Machine-learning estimates, not calculations

With estimated DFT-HSE06, we obtain for N on P's site next to interstitial Ni in zinc-blende InP (space group F-43m) (remark: shallow levels aren't counted) a (+/0) defect level above the top of the valence band of 0.31 eV.

Calculations on K_Cu-Hᵢ in cuprite Cu₂O with ML-DFT-HSE06 yield a complex binding energy for K_Cu× + Hᵢ′ ⇌ (K_Cu-Hᵢ)′ (energy released on pairing) of 0.18 eV.

Calculations on Ag on Si's site next to interstitial Cu in 4H-SiC (space group P63mc) with ML-DFT-HSE06 yield a complex binding energy for Ag_Si′′′ + Cuᵢ• ⇌ (Ag_Si-Cuᵢ)′′ (energy released on pairing) of 2.18 eV.

Calculations on Ta_Hf-Kᵢ in monoclinic HfO₂ with estimated DFT-HSE06 yield a complex binding energy for neutral pair from neutral constituents (energy released on pairing) of 0.94 eV.

With ML-predicted DFT-HSE06, we obtain for Ag on B's site next to Cd on B's site in h-BN (space group P63/mmc) (remark: shallow levels aren't counted) a (-/2-) defect level below the bottom of the conduction band of 2.65 eV.

Calculations on Cd_Zr-Beᵢ in monoclinic ZrO₂ (space group P2₁/c, monoclinic) with ML-DFT-HSE06 (remark: shallow levels aren't counted) yield a (0/2-) defect level above the top of the valence band of 4.79 eV.

Calculations on interstitial barium diffusion in rhombohedral LiTaO₃ (space group R3c, rhombohedral) (rhombohedral, charge state +2) with ML-DFT-r2SCAN yield a migration barrier of 2.07 eV.

Calculations on Fᵢ-Hᵢ in zinc-blende CdTe with surrogate DFT-HSE06 yield a complex binding energy for Fᵢ′ + Hᵢ• ⇌ (Fᵢ-Hᵢ)× (energy released on pairing) of 0.71 eV.

With ML-estimated DFT-HSE06, we obtain for Zn on Zr's site next to a vacancy of Zr in HfZrO4 (space group Pc) (an ordered alloy) (remark: shallow levels aren't counted) a (4-/6-) defect level above the top of the valence band of 2.37 eV.

Calculations on Nb_Mo-Re_Mo in 2H-MoS₂ (space group P6₃/mmc, hexagonal) with ML-predicted DFT-HSE06 yield a complex binding energy for Nb_Mo′ + Re_Mo× ⇌ (Nb_Mo-Re_Mo)′ (energy released on pairing) of -0.07 eV.

With ML-estimated DFT-HSE06, we obtain for P_O-Zn_Y in cubic Y₂O₃ (space group Ia3̄, cubic) (remark: shallow levels aren't counted) a (4+/2+) defect level above the top of the valence band of 2.14 eV.

Calculations on Ba_B-F_As in cubic BAs with ML-DFT-HSE06 yield a complex binding energy for Ba_B′ + F_As× ⇌ (Ba_B-F_As)′ (energy released on pairing) of 2.94 eV.

With ML-predicted DFT-r2SCAN, we obtain for interstitial arsenic diffusion in tetragonal GeO₂ (space group P4₂/mnm, tetragonal) (rutile, charge state +3) a migration barrier of 1.78 eV.

Calculations on Ga_Zn-Ge_Zn in zinc-blende ZnS with surrogate DFT-HSE06 yield a complex binding energy for Ga_Zn• + Ge_Zn•• ⇌ (Ga_Zn-Ge_Zn)••• (energy released on pairing) of -0.71 eV.

Calculations on Sc on Ga's site next to interstitial Ni in wurtzite GaN (space group P63mc) with ML-DFT-HSE06 yield a complex binding energy for Fermi energy at the conduction band edge (energy released on pairing) of 0.27 eV.

Calculations on Y_Ga-Niᵢ in β-Ga₂O₃ (space group C2/m, monoclinic) with estimated DFT-HSE06 (remark: shallow levels aren't counted) yield a (+/0) defect level above the top of the valence band of 3.22 eV.

With ML-DFT-HSE06, we obtain for migration of the As_Ti–V_Ti pair in tetragonal TiO₂ (space group P4₂/mnm, tetragonal) (rutile, charge state -3) a migration barrier of 1.91 eV.

With ML-estimated DFT-r2SCAN, we obtain for interstitial ruthenium diffusion in hexagonal ZnO (space group P6₃mc, hexagonal) (wurtzite, charge state +2) a migration barrier of 1.6 eV.

With ML-predicted DFT-HSE06, we obtain for Ca_Ga-Se_P in cubic GaP a complex binding energy for neutral pair from neutral constituents (energy released on pairing) of 2.87 eV.

With ML-estimated DFT-HSE06, we obtain for Mo on Al's site next to interstitial Na in zinc-blende AlAs (space group F-43m) a complex binding energy for Fermi energy at mid-gap (energy released on pairing) of 0.1 eV.

Calculations on C on N's site next to Mg on Si's site in beta-Si3N4 (space group P63/m) with ML-estimated DFT-HSE06 (remark: shallow levels aren't counted) yield a (2+/+) defect level above the top of the valence band of 0.76 eV.

Calculations on Y_Ga-V_Ga in zinc-blende GaAs (space group F4̄3m, cubic) with ML-DFT-HSE06 yield a complex binding energy for Y_Ga× + V_Ga′′′ ⇌ (Y_Ga-V_Ga)′′′ (energy released on pairing) of 0.32 eV.

Calculations on Ag on Ge's site next to Ga on Si's site in zinc-blende SiGe (space group F-43m) (an ordered alloy) with ML-estimated DFT-HSE06 (remark: shallow levels aren't counted) yield a (0/-) defect level above the top of the valence band of 0.37 eV.

Calculations on Li_Al-V_Al in corundum (Al₂O₃) with ML-estimated DFT-HSE06 (remark: shallow levels aren't counted) yield a (2+/+) defect level above the top of the valence band of 0.47 eV.